{"formula": "KSr₂OsO₆", "sg": "P2/m", "xc": "ML-DFT-r2SCAN", "real permittivity ε′ at 633 nm": 5.4}
{"formula": "MgAg2Si", "sg": "P63/mmc", "xc": "ML-DFT-r2SCAN", "real permittivity ε′ at 633 nm": 6.3}
{"formula": "rock-salt CoN", "xc": "ML-DFT-r2SCAN", "real permittivity ε′ at 633 nm": -2.0}
{"formula": "YRh₄Zn₆", "sg": "I4̄2m", "xc": "ML-DFT-r2SCAN", "real permittivity ε′ at 633 nm": -5.8}
{"formula": "V₄Bi₃As", "sg": "R3m", "xc": "ML-r2SCAN+rVV10", "real permittivity ε′ at 633 nm": 8.9}
{"formula": "La2Ac2Al3", "sg": "I4/mmm", "xc": "ML-DFT-r2SCAN", "real permittivity ε′ at 633 nm": -4.5}
{"formula": "AgCu₂AlTe₄", "sg": "I4̄2m", "xc": "ML-DFT-r2SCAN", "real permittivity ε′ at 633 nm": 0.8}
{"formula": "MgTiAl2", "sg": "P4/mmm", "xc": "ML-DFT-r2SCAN", "real permittivity ε′ at 633 nm": 3.1}